Estimates, from a fitted model

Columns: ML-estimated formation enthalpy [eV/atom]; ML-estimated Debye temperature θ_D [kelvin]; ML-estimated bulk modulus [GPa]
LaSbS4: -1.2, 240, 43.4
CuSeO4 (cupric selenate): -0.8, 340, 54
Co(SbS2)2: -0.36, 220, 32.1
BaAsAuF10: -2.4, 170, 18.7
CsGaH4: -0.25, 160, 9.2
Al2HfO5: -3.6, 600, 182
Ge0.93Sn0.07: -0.01, 340, 71
Al5Ru2: -0.60, 500, 158
Nd2PdO4 (I4/mmm): -2.8, 380, 144
TbV2Ni: -0.15, 270, 102
GdGa3: -0.58, 260, 71
Cd2Eu (P6_3/mmc, No. 194): -0.37, 170, 37.7
Ca8Fe10B12O41: -2.6, 550, 124
NaMnC5O5: -1.1, 350, 44.4
Na2TiBr6: -1.6, 140, 14.1
Sc2Mn3Cr2O12: -2.6, 540, 137
Na3Ca3Sb2As: -1.0, 290, 35.1
Ce0.96CuS2.975Y0.04: -1.4, 290, 68
Rb7AsO6: -1.6, 190, 28.2
MnI3Na: -1.0, 130, 15.9
NbCdAsP: -0.51, 280, 102
Ho2Ta14In19: -0.11, 270, 123
NaB: 0.03, 440, 33.7
Ti5O3: -2.2, 600, 198